# Neural-network predictions for possibly hypothetical materials

Compound	Theory	Remark	Predicted Tauc gap [eV]
non-crystalline Ge14As22Te28Se36 (at.%)	ML-r2SCAN with HSE06's shift	a learned potential made the glass; this method failed a lab check	1.09
non-crystalline Ga48Se27S25 (at.%)	ML-r2SCAN with HSE06's shift	a learned potential made the glass; this method failed a lab check	1.80
amorphous Si47Mo32Ge15Sr6 oxide	ML-r2SCAN with HSE06's shift	a learned potential made the glass; this method failed a lab check	4.38
non-crystalline SiO2–BaO–Al2O3–ZrO2 (41.8 mol% SiO2, 37.4 mol% BaO, 9.9 mol% Al2O3, 11 mol% ZrO2)	ML-r2SCAN with HSE06's shift	a learned potential made the glass; this method failed a lab check	5.80
amorphous Ge39Te33S28	ML-r2SCAN with HSE06's shift	a learned potential made the glass; this method failed a lab check	0.71
non-crystalline In2O3–Al2O3–SnO2 (50.4 mol% In2O3, 17.6 mol% Al2O3, 31.9 mol% SnO2)	ML-r2SCAN with HSE06's shift	a learned potential made the glass; this method failed a lab check	2.45
non-crystalline Si0.75Ba0.18La0.07O1.32N0.31	ML-r2SCAN with HSE06's shift	a learned potential made the glass; this method failed a lab check	5.40
non-crystalline Sc8Ge21As10Se61 (at.%)	ML-r2SCAN with HSE06's shift	a learned potential made the glass; this method failed a lab check	1.74
amorphous Zn47Se36Hf10In7 oxide	ML-r2SCAN with HSE06's shift	a learned potential made the glass; this method failed a lab check	3.99
amorphous Ti46S42K12 oxide	ML-r2SCAN with HSE06's shift	a learned potential made the glass; this method failed a lab check	4.06
non-crystalline In6Te41Se53 (at.%)	ML-r2SCAN with HSE06's shift	a learned potential made the glass; this method failed a lab check	0.79
non-crystalline SiO2–Na2O (70.1 mol% SiO2, 29.9 mol% Na2O)	ML-r2SCAN with HSE06's shift	a learned potential made the glass; this method failed a lab check	5.45
non-crystalline SiO2–ZrO2 (67 mol% SiO2, 33 mol% ZrO2)	ML-r2SCAN with HSE06's shift	a learned potential made the glass; this method failed a lab check	5.83
amorphous Si60B31Zr9 oxynitride with 9% N	ML-r2SCAN with HSE06's shift	a learned potential made the glass; this method failed a lab check	5.44
non-crystalline WO3–CaO (52 mol% WO3, 48 mol% CaO)	ML-r2SCAN with HSE06's shift	a learned potential made the glass; this method failed a lab check	4.58
non-crystalline Ta2O5–TiO2–SiO2–ZrO2 (55 mol% Ta2O5, 24.8 mol% TiO2, 10.9 mol% SiO2, 9.3 mol% ZrO2)	ML-r2SCAN with HSE06's shift	a learned potential made the glass; this method failed a lab check	4.50
non-crystalline SnO2–Al2O3–In2O3 (74.2 mol% SnO2, 18.2 mol% Al2O3, 7.5 mol% In2O3)	ML-r2SCAN with HSE06's shift	a learned potential made the glass; this method failed a lab check	2.67
non-crystalline Hf0.74Nb0.26O1.3N0.56	ML-r2SCAN with HSE06's shift	a learned potential made the glass; this method failed a lab check	3.27
non-crystalline Sn3Ge13Te52Se32 (at.%)	ML-r2SCAN with HSE06's shift	a learned potential made the glass; this method failed a lab check	0.79
non-crystalline SiO2–Lu2O3–K2O (91.3 mol% SiO2, 6 mol% Lu2O3, 2.7 mol% K2O)	ML-r2SCAN with HSE06's shift	a learned potential made the glass; this method failed a lab check	6.77
non-crystalline Ta2O5–HfO2–TiO2–ZrO2 (28.2 mol% Ta2O5, 42.3 mol% HfO2, 15.4 mol% TiO2, 14.1 mol% ZrO2)	ML-r2SCAN with HSE06's shift	a learned potential made the glass; this method failed a lab check	4.51
non-crystalline Ge44As16C16Te24 (at.%)	ML-r2SCAN with HSE06's shift	a learned potential made the glass; this method failed a lab check	0.64
non-crystalline Al0.84Lu0.16O0.6N0.6	ML-r2SCAN with HSE06's shift	a learned potential made the glass; this method failed a lab check	4.15
non-crystalline Si0.66Sr0.22B0.12O1.59N0.08	ML-r2SCAN with HSE06's shift	a learned potential made the glass; this method failed a lab check	6.22
non-crystalline Ge31Se24S45 (at.%)	ML-r2SCAN with HSE06's shift	a learned potential made the glass; this method failed a lab check	2.03
non-crystalline TiO2–Sc2O3–Y2O3 (85.1 mol% TiO2, 10.3 mol% Sc2O3, 4.6 mol% Y2O3)	ML-r2SCAN with HSE06's shift	a learned potential made the glass; this method failed a lab check	4.15
non-crystalline Si0.7Ta0.3O1.43N0.48	ML-r2SCAN with HSE06's shift	a learned potential made the glass; this method failed a lab check	3.94
non-crystalline Al0.64Mg0.27B0.09O0.7N0.45	ML-r2SCAN with HSE06's shift	a learned potential made the glass; this method failed a lab check	4.20
non-crystalline As11P17Te16Se56 (at.%)	ML-r2SCAN with HSE06's shift	a learned potential made the glass; this method failed a lab check	1.22
non-crystalline Si0.71Sc0.17B0.12O0.83N0.68	ML-r2SCAN with HSE06's shift	a learned potential made the glass; this method failed a lab check	4.57
non-crystalline SiO2–TiO2 (70 mol% SiO2, 30 mol% TiO2)	ML-r2SCAN with HSE06's shift	a learned potential made the glass; this method failed a lab check	4.83
amorphous Ge49Te42Ag9	ML-r2SCAN with HSE06's shift	a learned potential made the glass; this method failed a lab check	0.27